HfMg$_2$Pd$_4$Al [F$\bar{4}$3m, #216]
functional: ML-r2SCAN meta-GGA
colour CIELAB (L*): 72.2

Ti$_2$PdAl$_8$ [P4/mmm, #123]
functional: ML-r2SCAN meta-GGA
colour CIELAB (L*): 76.3

Sc$_5$Ni$_4$Sn [P4/mmm, #123]
functional: ML-r2SCAN meta-GGA
colour CIELAB (L*): 69.8

La2Au3PdSn4 [P-4m2]
functional: ML-r2SCAN meta-GGA
colour CIELAB (L*): 78.9

Ti3V9Ga4N2 [P-62m]
functional: ML-r2SCAN meta-GGA
colour CIELAB (L*): 79.4

Fe$_5$SbMoPt$_5$ [P4/mmm, #123]
functional: ML-r2SCAN meta-GGA
colour CIELAB (L*): 82.6

Sc3Rh2Sn [R-3c]
functional: ML-r2SCAN meta-GGA
colour CIELAB (L*): 73.3

HfTi$_2$C$_2$ [C2/c, #15]
functional: ML-r2SCAN meta-GGA
colour CIELAB (L*): 71.0